Approximate values: calculated results with some random noise added.

The approximate DFT (r2SCAN) value of the bulk-to-interface segregation energy ΔE_seg (In0.5Al0.5As bulk reference) for the O-on-As or O-on-P substitutional defect at the interface of In0.5Al0.5As on (001) InP (impurity sheet density 1.43×10¹⁴ cm⁻²) is about 0.36 eV.
Approximate hybrid DFT (HSE06) puts the metastable Ec − ε(2−/1−) for F on O's site next to Ti on Al's site in alpha-Al2O3 (R-3c) at 1.4 eV.
Approximate DFT (r2SCAN) puts the E_seg at the most stable site for Ir in hcp Co at 750 K at -0.27 eV.
In the approximate HSE06 with spin–orbit coupling description of Si0.40625Ge0.59375/Si0.125Ge0.875 on Ge(001), the valence-band offset (Si0.40625Ge0.59375 minus Si0.125Ge0.875) is about 0.0 eV.
Here the valence-band offset (Al0.0625Ga0.9375N minus In0.375Al0.5Ga0.125N) for AlxGa1−xN (x = 0.0625)/In0.375Al0.5Ga0.125N, coherently strained to (0001)-oriented GaN (remark: this method failed a lab check: barrier for holes) is given by approximate HSE06 with spin–orbit coupling as about -0.18 eV.
The Schottky barrier height for electrons for aluminum (111)/wurtzite-type beryllium oxide (11−20), according to approximate r²SCAN+rVV10 with HSE06 band edges, is about 4.29 eV.
If approximate r²SCAN+rVV10 with HSE06 band edges is used for the boron nitride/palladium diselenide vdW heterojunction, the resulting conduction-band offset (BN minus PdSe2) is 2.69 eV.
System: Au migration by the vacancy mechanism in Ta (Im-3m, bcc, on Ta's site, paired with a vacancy of Ta); functional: approximate DFT (r2SCAN); energy of vacancy formation: about 2.98 eV.
For B_Si at the a-Ti0.50Si0.50/Si contact (sample 16, plane 2, site 2, neighbours: 1 Ti, 3 Si), we find the approximate r²SCAN (Ansatz, unrelaxed, k points: 2) electron barrier height shift to be about 0.14 eV.
For the E_seg per defect of a Σ5(210) grain boundary in Ir with substitutional S at the loose site, approximate r²SCAN (VASP, on a learned potential's structure, cutoff ev: 450, mesh ang: 32) yields about -2.34 eV.
In the case of Br in an interfacial interstitial site of the GaAs/Ge(110) heterostructure (impurity sheet density 1.46×10¹⁴ cm⁻²) (remark: another sort of site lies lower), the E_seg (from bulk Ge) from approximate hybrid DFT (HSE06) is about -0.38 eV.
In the case of B(i) migration in zinc-blende GaP (#216, q=+1), the migration barrier for 3D diffusion from approximate DFT (r2SCAN) is 0.57 eV.
Approximate hybrid DFT (HSE06) puts the binding energy Eb (energy released on pairing) for neutral pair from neutral constituents for a defect pair of a Ga substitutional on Sn and a Ga substitutional on Sn in tetragonal SnO at 0.8 eV.
Property: migration barrier for 3D diffusion; system: diffusion of O-site N via O vacancies in α-quartz GeO2 (#152, q=+1) (remark: r2SCAN's barrier changed by -0.34 eV from the smaller supercell to the larger, so it may not be converged in the cell's size; In r2SCAN a form with the empty site further from the guest, or the host further rearranged, lies up to 1.4 eV below the lowest compact form; The r2SCAN search in 243 sites also met a path whose top is at only about 2.0 eV); approximate DFT (r2SCAN) value: about 3.0 eV.
For Be(i) migration in rhombohedral YOF (#166, q=+2), the approximate DFT (r2SCAN) upper limit on E_mig for 3D diffusion is about 1.17 eV.
